Learned estimates of DFT results for materials that may not exist

[ML-DFT-r2SCAN] rhombohedral ZrTi3O (space group R3, No. 146): E_coh per atom = 5.76 eV/atom
[ML-DFT-r2SCAN] tetragonal ordered Ta2Ga0.5Al0.5 (space group P4/mmm, No. 123): lowest plasma frequency ω_p = 2.65 eV